# ML estimates (not first-principles results)

PtAg2I6 (I4/mcm) by ML-r2SCAN meta-GGA -> ε_∞ (r2SCAN) 8.4
Ga(010) on top of RuB2(110) (ruthenium diboride type) by ML-r2SCAN+rVV10 (remark: this method failed a lab check) -> W_sep 2.60 J/m^2
Sr2MgAl4Zn3N8 (P-4m2) by ML-r2SCAN meta-GGA -> bulk modulus K 148 GPa
Co3Ti(PO4)4 (Pm), (111) surface by ML-r2SCAN+U -> surface energy 0.71 J/m^2
Ag15CdAsO16S3Mo4 (R3) by ML-r2SCAN meta-GGA -> bulk modulus K 51.4 GPa
Re3B in contact with GaAs(110) by ML-r2SCAN with HSE06 band edges (remark: this method failed a lab check) -> E_c − E_F at the interface 0.41 eV
BeCuSe2 (I-42d), point defect V_Be^0, under beryllium-rich conditions by ML-r2SCAN+rVV10 -> formation energy E_f 3.02 eV
InHgAgTe3 (01-1) surface (P1) by ML-r2SCAN meta-GGA -> IP 5.28 eV
TbTlCl4 (11-1) surface (C2/c) by ML-r2SCAN+rVV10 (remark: 4f levels left out) -> IP 7.16 eV
In0.0625Al0.8125Ga0.125As0.3125Sb0.6875/AlAs0.9375Sb0.0625 on GaAs(110) by ML-HSE06 with spin–orbit coupling (remark: this method failed a lab check) -> conduction band discontinuity ΔE_c (positive if higher in AlAs0.9375Sb0.0625) 0.18 eV
SnLa2Se5 (111) surface (Pbam) by ML-r2SCAN+rVV10 -> work function 4.65 eV
Li6ICl5 (C2/m) by ML-r2SCAN meta-GGA -> average electron effective mass 0.47 mₑ
Cd4TeS3 (R3m), interstitial H by an ML model of the study of a defect (r2SCAN+rVV10, against HSE06's band edges) (remark: further charges may be stable) -> defect formation energy for a midgap Fermi level, minimized over the allowed atomic chemical potentials 1.54 eV
Mg2La on AlGaAs2(110) by ML-r2SCAN with HSE06 band edges (remark: this method failed a lab check) -> E_c − E_F at the interface 0.74 eV
Zr10Te51Se39 glass (at.%) by ML-r2SCAN+rVV10 (remark: a learned potential made the glass) -> formation energy -0.14 eV per atom
GeOsSe (Pmn21) by ML-r2SCAN meta-GGA -> bulk modulus K 160 GPa